* AgMg (110) on CaTiO₃ (100): ML-r²SCAN+rVV10 (remark: this method failed a lab check) interfacial cleavage energy 1.14 J m⁻²
* Sr (001) on LaGaO₃ (010): ML-r²SCAN+rVV10 (remark: this method failed a lab check) interfacial cleavage energy 2.61 J m⁻²